According to ML-r2SCAN+rVV10, TlGa₃I₄ [Cmmm, No. 65] has an electron band mass of 0.270 m0. At the ML-r2SCAN+U level, BaFe(CO3)2 [P-1] shows an electron band mass of 6.6 m0. At the ML-r2SCAN level, ZnGaAlS₄ [P2₁, No. 4] shows an electron band mass of 0.35 m0. According to ML-r2SCAN+rVV10, C₅H₄KN₂O₆As [P2₁/c, No. 14] has an electron band mass of 8.8 m0. According to ML-r2SCAN+U, Y₁₁AgGa₂₀O₄₈ [C2, No. 5] has an electron band mass of 8.7 m0. According to ML-r2SCAN+rVV10, BaLaCuSe₃ [Cmcm, No. 63] has an electron band mass of 0.65 m0. At the ML-r2SCAN level, K₂BaGeSe₄ [I4̄, No. 82] shows an electron band mass of 0.80 m0. At the ML-r2SCAN+rVV10 level, Hf(H2PO4)(PO4)·2H2O [P21] shows an electron band mass of 4.6 m0. At the ML-r2SCAN+U level, BaCr2O4 [P21/m] shows an electron band mass of 1.69 m0. At the ML-r2SCAN level, Li₂GaRhTi₂O₈ [P1̄, No. 2] shows an electron band mass of 2.11 m0. According to ML-r2SCAN, Gd₂ScAgB₄Mo₂O₁₇ [P2₁, No. 4] has an electron band mass of 8.2 m0. According to ML-r2SCAN+U+rVV10, LiScVCl₆ [P3̄1c, No. 163] has an electron band mass of 7.5 m0. At the ML-r2SCAN+rVV10 level, Pt8Cl4F4N2O [P-1] shows an electron band mass of 2.35 m0. At the ML-r2SCAN level, Na₂Ba₂B₁₀O₁₇(OH)₂ [C2, No. 5] shows an electron band mass of 0.64 m0. According to ML-r2SCAN, Zr2Ta7O14 [P1] has an electron band mass of 5.0 m0. At the ML-r2SCAN+rVV10 level, GaPFe₂S₂ [C2, No. 5] shows an electron band mass of 2.32 m0. According to ML-HSE06 with spin-orbit coupling where it matters, Rb₅Tl₃AuCl₁₃ [Cm, No. 8] has an electron band mass of 1.14 m0. According to ML-r2SCAN, K₂Zr₃Zn₁₈O₁₇F₁₆ [R3̄m, No. 166] has an electron band mass of 0.45 m0. At the ML-r2SCAN+rVV10 level, BaCl₄ [P1̄, No. 2] shows an electron band mass of 2.65 m0. According to ML-r2SCAN+rVV10, KCsAgBr3 [P21/m] has an electron band mass of 0.47 m0. At the ML-r2SCAN+rVV10 level, C₁₆H₃₄N₆O₄Mo₂ [P1̄, No. 2] shows an electron band mass of 15.9 m0. At the ML-r2SCAN level, BaNbO₂(SbO₄) [P2₁/c, No. 14] shows an electron band mass of 1.69 m0. At the ML-r2SCAN level, Ca₂Ba₅Ge₈O₂₂(OH)₂ [C2/m, No. 12] shows an electron band mass of 0.46 m0. According to ML-r2SCAN, Ba₃In₂MoO₉ [P3̄m1, No. 164] has an electron band mass of 3.4 m0. According to ML-r2SCAN+rVV10, Rb₂PdBrCl₃ [Pccn, No. 56] has an electron band mass of 1.31 m0. According to ML-r2SCAN, CsYZnP₂ [P3m1, No. 156] has an electron band mass of 0.44 m0. According to ML-r2SCAN+rVV10, RbLiTlBi [R3m, No. 160] has an electron band mass of 0.29 m0. According to ML-r2SCAN+U, La₂PtCoO₆ [R3̄, No. 148] has an electron band mass of 2.27 m0. According to ML-r2SCAN+U, Cu2VWO6 [P1] has an electron band mass of 2.31 m0. At the ML-r2SCAN+rVV10 level, Ag2GeF4 [Fdd2] shows an electron band mass of 1.06 m0. At the ML-r2SCAN+rVV10 level, C₄H₁₀O₂SeSn [P1, No. 1] shows an electron band mass of 1.50 m0. According to ML-r2SCAN+rVV10, Be₃Ge₄HN₇ [P3̄1m, No. 162] has an electron band mass of 0.39 m0.